Machine-learning estimates, not calculations

hexagonal GaN, C on Ga's site next to interstitial Li; surrogate HSE06; binding energy (positive if they attract) (between neutral defects) 0.95 eV
monoclinic HfO2, complex of F substituting for O and an extra, interstitial Li atom; surrogate HSE06; binding energy (positive if they attract) (F_O(-1) + Li_i(-1) → F_O–Li_i(-2)) 0.57 eV
bixbyite In2O3, B on In's site next to Mg on In's site; ML-HSE06; fixed-charge binding energy for B_In(0) + Mg_In(0) → B_In–Mg_In(0) 0.51 eV
diamond cubic Si [Fd-3m], Co_i-Ni_i pair; surrogate HSE06; neutral-state association energy 0.18 eV
hafnon, HfSiO4, one K atom in place of a host Hf atom paired with interstitial Cl at nearest-neighbour distance; surrogate HSE06; binding energy (positive if they attract) (Fermi level at mid-gap) 1.97 eV
β-Ga2O3 [C2/m], 1NN complex of N at a site normally held by O with the Cl_i defect; surrogate HSE06; energy gain upon N_O(+1) + Cl_i(+1) → N_O–Cl_i(+2) 0.41 eV
θ-Al2O3 [C2/m], vanadium interstitial neighboring a vanadium interstitial; ML-HSE; binding energy (positive if they attract) (vanadium_i(-1) + vanadium_i(0) → vanadium_i–vanadium_i(-1)) 1.42 eV
wurtzite ZnO, H_i-Li_i pair; surrogate HSE06; binding energy at E_F = the conduction band's bottom -0.32 eV
tetragonal rutile SnO2, complex of Cl replacing an O atom and Mg at a Sn site; ML-predicted HSE06; charge-conserving binding energy for Cl_O(+1) + Mg_Sn(0) → Cl_O–Mg_Sn(+1) 1.39 eV
h-BN [P63/mmc], nearest-neighbour pair of a vacant N site and one Cd atom in place of a host B atom; ML-predicted HSE06; complex binding energy for total charge +1 4.06 eV
α-quartz SiO2 [P3221], extra, interstitial oxygen atom beside fluorine in place of one oxygen atom; surrogate HSE06; binding energy when E_F lies at mid-gap 4.59 eV
C [Fd-3m], Sn_C-Li_i pair; ML-predicted HSE06; charge-conserving binding energy for Sn_C(0) + Li_i(-1) → Sn_C–Li_i(-1) 2.39 eV
cubic GaP, Sc-on-Ga substitution and the C_Ga substitutional defect on neighbouring sites; estimated HSE06; binding energy (positive if they attract) (C_Ga(+1) + Sc_Ga(0) → C_Ga–Sc_Ga(+1)) 0.24 eV
HfZrO4 [Pc], As on Hf's site next to Si on Hf's site, an ordered alloy; surrogate HSE06; charge-conserving binding energy for As_Hf(+1) + Si_Hf(+1) → As_Hf–Si_Hf(+2) 0.52 eV